Estimated by a model fitted to DFT

With ML-estimated r2SCAN+rVV10, we obtain for GeS (100)/CuInTe₂ (001) a work of separation W_sep of 0.3 J/m². With ML-estimated r2SCAN+rVV10, we obtain for Fm-3m Ir(111) on P6222 NbGe2(10-11) a work of separation W_sep of 4.1 J/m².